Surrogate-model predictions

- θ-Al2O3, nearest-neighbor pair of a Fe_i interstitial and a N_O substitution: ML-HSE06 binding energy (Fermi level at mid-gap) 1.12 eV
- zinc-blende ZnS, interstitial Ge atom carrying total charge +2: surrogate r2SCAN diffusion barrier 0.84 eV
- monoclinic HfO2, one As atom in place of a host Hf atom as a nearest neighbour of Zr on the Hf sublattice: estimated HSE06 reaction energy gain for As_Hf(-1) + Zr_Hf(0) → As_Hf–Zr_Hf(-1) 0.04 eV
- alpha-quartz SiO2 (P3221), N at an interstitial site and Nb occupying one Si site side by side: surrogate HSE06 association energy for Nb_Si(+1) + N_i(+1) → Nb_Si–N_i(+2) -0.86 eV
- 3C-SiC, nearest-neighbor pair of a Mn_i interstitial and a vacancy on the silicon site: estimated HSE06 pair binding energy at total charge +2 3.51 eV
- HfSiO4 (I41/amd), P_O-Y_Hf complex: ML-HSE06 reaction energy gain for P_O(-1) + Y_Hf(-1) → P_O–Y_Hf(-2) -0.44 eV
- zinc-blende AlAs, Cl_i interstitial beside a Be_Al substitution: surrogate HSE06 E_B (neutral) 2.32 eV
- zinc-blende InP, Sn on In's site next to interstitial Na: estimated HSE06 stabilization energy of the pair in Sn_In(+1) + Na_i(+1) + 2 e⁻ → Sn_In–Na_i(0) -0.27 eV
- wurtzite GaN (P63mc), Ca at a site normally held by Ga next to the Ga-on-N substitution: ML-predicted HSE06 (remark: shallow levels aren't counted) ε(-1/-2) − E_V 3.06 eV
- ZB GaAs, Ge on the Ga site paired with K at a Ga site: surrogate HSE06 (remark: shallow levels aren't counted) energy of the 0/-1 transition below the conduction band bottom 1.02 eV
- rhombohedral LaAlO3, 1NN complex of Cd at a site normally held by La with one In atom in place of a host La atom: surrogate HSE06 (remark: shallow levels aren't counted) thermodynamic charge transition level (+2/+1) from the valence band 0.14 eV
- crystalline InGaZnO4, with Ga and Zn ordered in rows, nearest-neighbour configuration of Fe on the Zn sublattice and one Zn atom in place of a host Ga atom: estimated HSE06 fixed-charge binding energy for Fe_Zn(0) + Zn_Ga(-1) → Fe_Zn–Zn_Ga(-1) 0.06 eV